Machine-learning estimates, not calculations

## monoclinic HfO2, Te_O-Be_i complex
ML-HSE06 results
remark: shallow levels aren't counted
transition level above valence band (+6/+4): 0.93 eV